Machine-learning estimates, not calculations

Within ML-estimated HSE, Ga on O's site next to W on Ga's site in β-Ga2O3 [C2/m] is found to have a pairing energy (> 0 is attractive) for (Ga_{O}-W_{Ga})⁶⁺ from Ga_{O}³⁺ + W_{Ga}³⁺ of -2.09 eV.
Within surrogate r²SCAN, P_{i} migration in monoclinic indium gallium zinc oxide [P2/m] (ordered crystalline, q = +3) is found to have a migration barrier of 1.73 eV.
Mn_{i} migration in rhombohedral aluminum(III) oxide [R-3c] (corundum, q = +2) was studied in ML-r²SCAN, where its migration barrier equals 3.21 eV.
Within estimated HSE, a lithium–potassium defect pair (Li_{i}–K_{i}) in quartz (silicon(IV) oxide) [P3221] is found to have a pairing energy (> 0 is attractive) for E_F at the CBM of 0.05 eV.
Within surrogate HSE, a carbon–tin defect pair (C_{i}–Sn_{Ge}) in diamond-cubic germanium (remark: shallow levels aren't counted) is found to have a (0/-) defect level above the top of the valence band of 0.72 eV.
Within surrogate HSE, migration of the Ti_{Cd}–V_{Cd} pair in cubic cadmium(II) telluride [F-43m] (zinc-blende, q = -2) is found to have a migration barrier of 1.36 eV.
Zn_{i} migration in hexagonal trisilicon tetranitride [P63/m] (β-phase, q = +2) was studied in ML-estimated HSE, where its migration barrier equals 0.07 eV.
Within ML-HSE, In on Zr's site next to interstitial Cl in monoclinic ZrO2 [P21/c] (remark: shallow levels aren't counted) is found to have a (2+/+) defect level above the top of the valence band of 0.6 eV.
Within estimated HSE, a copper–antimony defect pair (Cu_{i}–Sb_{Y}) in bixbyite yttrium sesquioxide (remark: shallow levels aren't counted) is found to have a (3+/+) defect level above the top of the valence band of 2.84 eV.
A magnesium–beryllium defect pair (Mg_{Ge}–Be_{Si}) in zinc blende GeSi [F-43m] (alloy with ordered site occupancy) was studied in ML-HSE (remark: shallow levels aren't counted), where its (0/-) defect level above the top of the valence band equals 0.08 eV.
C on N's site next to interstitial Fe in Si2N2O [Cmc21] was studied in ML-HSE (remark: shallow levels aren't counted), where its (+/0) defect level above the top of the valence band equals 2.17 eV.
A cobalt–magnesium defect pair (Co_{i}–Mg_{Zr}) in monoclinic hafnium zirconate [Pc] (alloy with ordered site occupancy) was studied in estimated HSE, where its pairing energy (> 0 is attractive) for neutral pair from neutral constituents equals 6.2 eV.
Sb on Sn's site next to interstitial Li in rutile SnO2 [P42/mnm] was studied in ML-predicted HSE, where its pairing energy (> 0 is attractive) for E_F at the CBM equals -0.37 eV.
Within ML-predicted HSE, an oxygen–iodine defect pair (O_{i}–I_{O}) in m-hafnium(IV) oxide is found to have a pairing energy (> 0 is attractive) for E_F at the CBM of 0.62 eV.
Within surrogate HSE, Ag on La's site next to P on La's site in hexagonal La2O3 [P-3m1] (remark: shallow levels aren't counted) is found to have a (2+/+) defect level above the top of the valence band of 1.07 eV.
A hafnium–chlorine defect pair (Hf_{Al}–Cl_{N}) in wurtzite aluminium nitride was studied in surrogate HSE (remark: shallow levels aren't counted), where its (2+/+) defect level above the top of the valence band equals 3.72 eV.
Within ML-predicted HSE, a nickel–germanium defect pair (Ni_{i}–Ge_{Si}) in 4H-carborundum is found to have a pairing energy (> 0 is attractive) for (Ge_{Si}-Ni_{i})²⁺ from Ge_{Si}⁰ + Ni_{i}²⁺ of -0.03 eV.
Ru_{i} migration in hexagonal gallium mononitride [P63mc] (wurtzite, q = 0) was studied in ML-estimated r²SCAN, where its migration barrier equals 1.36 eV.
A chromium–phosphorus defect pair (Cr_{i}–P_{Ga}) in ZB gallium monoarsenide was studied in estimated HSE, where its pairing energy (> 0 is attractive) for (P_{Ga}-Cr_{i})⁺ from P_{Ga}⁰ + Cr_{i}⁺ equals 0.9 eV.
A vacancy–selenium defect pair (V_{Ge}–Se_{O}) in alpha-quartz germanium(IV) oxide was studied in estimated HSE (remark: shallow levels aren't counted), where its (-/2-) defect level above the top of the valence band equals 4.32 eV.
Within estimated r²SCAN, Co_{i} migration in cubic magnesium monoxide [Fm-3m] (rock-salt, q = +3) is found to have a migration barrier of 0.84 eV.
Within ML-estimated r²SCAN, Lu_{i} migration in tetragonal strontium titanium trioxide [I4/mcm] (tetragonal, q = +3) is found to have a migration barrier of 1.65 eV.
Within ML-estimated HSE, an oxygen–fluorine defect pair (O_{N}–F_{N}) in h-boron nitride (remark: shallow levels aren't counted) is found to have a (+/0) defect level above the top of the valence band of 3.84 eV.
Within estimated r²SCAN, migration of the Cr_{N}–V_{N} pair in cubic titanium(III) nitride [Fm-3m] (rock-salt) is found to have a migration barrier of 3.68 eV.
Within ML-HSE, a hydrogen–molybdenum defect pair (H_{i}–Mo_{Al}) in rhombohedral lanthanum aluminium oxide [R-3c] is found to have a pairing energy (> 0 is attractive) for (Mo_{Al}-H_{i})³⁺ from Mo_{Al}²⁺ + H_{i}⁺ of -0.21 eV.
A nickel–oxygen defect pair (Ni_{i}–O_{Si}) in diamond cubic elemental silicon was studied in ML-estimated HSE (remark: shallow levels aren't counted), where its (2+/+) defect level above the top of the valence band equals 0.08 eV.
A hydrogen–iron defect pair (H_{i}–Fe_{i}) in tetragonal zirconium(IV) silicate [I41/amd] was studied in estimated HSE, where its pairing energy (> 0 is attractive) for (Fe_{i}-H_{i})⁰ from Fe_{i}⁺ + H_{i}⁻ equals 1.23 eV.
A nitrogen–bismuth defect pair (N_{C}–Bi_{C}) in cubic carbon [Fd-3m] was studied in ML-HSE, where its pairing energy (> 0 is attractive) for (Bi_{C}-N_{C})⁰ from Bi_{C}⁰ + N_{C}⁰ equals 3.43 eV.
Sn migration by the interstitial mechanism in TiO2 [P42/mnm] (rutile, charge 0) was studied in estimated HSE, where its migration barrier equals 1.17 eV.
A beryllium–carbon defect pair (Be_{i}–C_{O}) in C-type scandium sesquioxide was studied in ML-HSE, where its pairing energy (> 0 is attractive) for (C_{O}-Be_{i})⁰ from C_{O}²⁻ + Be_{i}²⁺ equals 2.84 eV.
Within ML-HSE, a potassium–carbon defect pair (K_{i}–C_{i}) in B3 aluminium arsenide is found to have a pairing energy (> 0 is attractive) for (C_{i}-K_{i})⁺ from C_{i}⁰ + K_{i}⁺ of 0.5 eV.
Se_{i} migration in orthorhombic yttrium(III) fluoride [Pnma] (orthorhombic, q = 0) was studied in estimated HSE, where its migration barrier equals 0.68 eV.